Surrogate-model predictions

Calculations on a TlErS2(0001) (R-3m)/zirconium silicate (100) (I41/amd) junction with ML-estimated r2SCAN+rVV10 yield a separation work of 0.24 J/m². With ML-estimated r2SCAN+rVV10, we obtain for Fm-3m Rh2P(100) on Fm-3m Pt(111) a separation work of 4.22 J/m². With ML-estimated r2SCAN+rVV10, we obtain for a CoPt(001) (P4/mmm)/magnesium iodide (0001) (P-3m1) junction (remark: this method failed a lab check: work of separation) a separation work of 0.39 J/m². Calculations on a ScPt3(100) (Pm-3m)/iron platinum (001) (P4/mmm) junction with ML-estimated r2SCAN+rVV10 yield a separation work of 5.58 J/m². With ML-estimated r2SCAN+rVV10, we obtain for a V3B4(001) (Immm)/barium zinc oxysulfide (010) (Cmcm) junction (remark: this method failed a lab check: work of separation) a separation work of 1.29 J/m². Calculations on P-3m1 ZrTe2(0001) on Cmcm AgCuS(001) with ML-estimated r2SCAN+rVV10 (remark: this method failed a lab check: work of separation) yield a separation work of 0.52 J/m². With ML-estimated r2SCAN+rVV10, we obtain for a rhodium silicide (110) (P213)/Ta5B6(010) (Cmmm) junction a separation work of 3.93 J/m². With ML-estimated r2SCAN+rVV10, we obtain for a film of copper(001) on yttrium monosilicide (111) (remark: this method has passed no lab check, and failed one on pairs that react) an ideal work of separation (W_sep) of 2.38 J/m². Calculations on a ThNi2(10-11) (P6/mmm)/potassium zinc fluoride (100) (Pm-3m) junction with ML-estimated r2SCAN+rVV10 (remark: this method failed a lab check: work of separation) yield a separation work of 2.06 J/m². With ML-estimated r2SCAN+rVV10, we obtain for Pm-3m ScRh3(100) on P6/mmm NbB2(11-20) a separation work of 4.87 J/m². With ML-estimated r2SCAN+rVV10, we obtain for Pn-3m SiC2N4(100) on Fm-3m NaCl(110) a separation work of 0.41 J/m². With ML-estimated r2SCAN+rVV10, we obtain for an Ag2BaGeS4(100) (I-42m)/strontium nitride iodide (0001) (R-3m) junction a separation work of 0.64 J/m².